These notes report only estimates from a machine-learned model of what the named methods would give, not calculations or measurements. Some random noise has been added.

What does ML-estimated hybrid DFT (HSE06) give for the pair binding energy (positive if bound) for neutral defects of the Na–Al complex (Na_Si–Al_Si) in zinc blende Si0.5Ge0.5 (ordered alloy phase)? 0.5 eV.
The relaxed separation work obtained with ML-estimated DFT (r2SCAN) for Sn(100) on Mo2B(101) (CuAl2 structure) with 1.1e15 N atoms per square centimetre where the two meet (remark: not checked against measurements) is 0.7 J/m2.
If ML-estimated DFT (r2SCAN) is used for Cr(110) on B-terminated ScB2(11-21) (aluminium diboride structure) with 3.6 atoms of F per square nanometre trapped beneath the film (remark: not checked against measurements), the resulting relaxed work of separation (cost per unit area of detaching the film, with the impurity on the more favourable face) is about 3.4 J/m2.
For Sb on Ti's site next to interstitial vanadium in anatase TiO2 (I41/amd), ML-estimated hybrid DFT (HSE06) gives the binding energy (positive if they attract) (between neutral defects) as about -0.39 eV.
Note that the ML-estimated hybrid DFT (HSE06) Eb (neutral pair from neutral constituents, positive if bound) for a native O interstitial neighboring a Zr interstitial defect in alpha-quartz SiO₂ (P3₂21) is 6.88 eV.
For the relaxed separation energy per unit area for the Ga(010)/NiSi2(110) (fluorite structure) boundary decorated with 5.9 atoms/nm² of S (remark: not checked against measurements), the ML-estimated DFT (r2SCAN) value is about 0.5 J/m2.
The work of separation (relaxed, with the impurity staying on whichever surface gives the lower energy) that ML-estimated r2SCAN+rVV10 assigns to the Ag(111)/MoO2(010) (tugarinovite structure) boundary decorated with Mg at a coverage of 1/4 ML (remark: this method has passed no lab check, and failed one on pairs that react) is 1.51 J/m2.
With the ML-estimated DFT (r2SCAN) functional, the interfacial work of separation (both surfaces relaxed, impurity retained by the one that binds it more strongly) for an interface holding 10.7 atoms/nm² of H between Cu(111) and MgF2(100) (rutile structure) (remark: not checked against measurements) works out to 0.3 J/m2.
For Br on Si's site next to H on Si's site in diamond cubic Si (Fd-3m), the pair binding energy (energy cost of separating the pair) for neutral defects at the ML-estimated hybrid DFT (HSE06) level of theory is about 3.32 eV.
For reference, the ML-estimated DFT (r2SCAN) solute segregation energy (energy with the dopant at its preferred interface site less that with it in the semiconductor) for the S_Si substitutional defect at the IrO2 (rutile type)/Si(111) interface (remark: an idealized interface) is -2.9 eV.
ML-estimated hybrid DFT (HSE06) puts the association energy (neutral pair from neutral constituents, > 0 is attractive) for Bi on Ca's site next to Ni on Ca's site in CaF2 (Fm-3m) at 1.24 eV.
